Machine-learning estimates for possibly hypothetical materials

Compound  Functional  Remark  Gate electrode EWF [eV]
CoPd on ZrO2  ML-DFT-r2SCAN  a learned potential made the glass; this method failed a lab check  4.68
Au3Ag on SiO2  ML-DFT-r2SCAN  a learned potential made the glass; this method failed a lab check  4.40
Au3Ca on ZrO2  ML-DFT-r2SCAN  a learned potential made the glass; this method failed a lab check  3.82
crystalline HfYC2 on ZrO2  ML-DFT-r2SCAN  a learned potential made the glass; this method failed a lab check  3.59
AlTl on SiO2  ML-DFT-r2SCAN  a learned potential made the glass; this method failed a lab check  3.79
Mo3Tl on amorphous Al2O3  ML-DFT-r2SCAN  a learned potential made the glass; this method failed a lab check  4.06
crystalline RhMoN2 on amorphous HfO2  ML-DFT-r2SCAN  a learned potential made the glass; this method failed a lab check  4.30
Tc3Ta on amorphous Al2O3  ML-DFT-r2SCAN  a learned potential made the glass; this method failed a lab check  4.11
Ni3Pt on ZrO2, interfacial oxygen 4.5 nm⁻²  ML-DFT-r2SCAN  a learned potential made the glass; this method failed a lab check  5.25
MnRu on amorphous HfO2  ML-DFT-r2SCAN  a learned potential made the glass; this method failed a lab check  4.27
W3Nb on ZrO2, interfacial oxygen 4.5 nm⁻²  ML-DFT-r2SCAN  a learned potential made the glass; this method failed a lab check  4.09
largely disordered TaY on Al2O3  ML-DFT-r2SCAN  a learned potential made the glass; this method failed a lab check  3.33